Surrogate-model predictions

## Fm-3m SrF2(111) on R-3m Bi2Te2S(0001)
ML-estimated r2SCAN+rVV10 results
W_sep: 0.27 J m-2

## tetragonal ZnGeAs2 (100)/PbFCl-type LaSF (001) junction
ML-estimated r2SCAN+rVV10 results
W_sep: 0.87 J m-2

## fcc Co (110)/rhombohedral PtTe (0001) junction
ML-estimated r2SCAN+rVV10 results
W_sep: 2.09 J m-2

## Cmcm HfSi2(010) on P4/mmm MnAl(201)
ML-estimated r2SCAN+rVV10 results
W_sep: 3.4 J m-2

## cubic LaS (100)/orthorhombic YF3 (010) junction
ML-estimated r2SCAN+rVV10 results
remark: this method failed a lab check: work of separation
W_sep: 0.76 J m-2

## Pnma SrGd2O4(001) on P-3m1 CaZn2P2(0001)
ML-estimated r2SCAN+rVV10 results
W_sep: 0.74 J m-2

## orthorhombic PbBi2S4 (001)/tetragonal BiOCl (001) junction
ML-estimated r2SCAN+rVV10 results
W_sep: 0.29 J m-2

## cubic LuMg (110)/cubic MnS (100) junction
ML-estimated r2SCAN+rVV10 results
remark: this method failed a lab check: work of separation
W_sep: 1.56 J m-2

## cubic KBr (110)/cubic AlAs (110) junction
ML-estimated r2SCAN+rVV10 results
W_sep: 0.31 J m-2

## fcc Al (110)/cubic NaBr (110) junction
ML-estimated r2SCAN+rVV10 results
remark: this method failed a lab check: work of separation
W_sep: 0.32 J m-2

## P4/nmm SnO(001) on Fd-3m ZnGa2O4(100)
ML-estimated r2SCAN+rVV10 results
W_sep: 0.81 J m-2

## I4/mcm CuAl2(211) on P4/mmm NbRu(111)
ML-estimated r2SCAN+rVV10 results
W_sep: 4.33 J m-2